Task: estimate the ML-r2SCAN with HSE06 band edges result for a native Ta interstitial (Ta$_\text{i}$) in TaFeO$_{4}$ (space group C2/c) (remark: further charges may be stable).
Answer: transition level above valence band (+1/0) 3.29 eV

Task: estimate the ML-DD-RSH-CAM result for substitutional Zr on the Sc site (Zr$_\text{Sc}$) in spinel Sc$_{2}$ZnS$_{4}$ (remark: further charges may be stable).
Answer: transition level above valence band (+1/0) 1.98 eV

Q: What does ML-DD-RSH-CAM give for Si on Al's site in BiAlO3 (space group R3c) (remark: further charges may be stable)?
A: The transition level above valence band (+1/0) is 4.65 eV.

Q: What does ML-r2SCAN with HSE06 band edges give for a N vacancy (V$_\text{N}$) in Ge$_{3}$N$_{4}$ (space group Fd$\bar{3}$m) (remark: further charges may be stable)?
A: The transition level above valence band (+1/0) is 2.88 eV.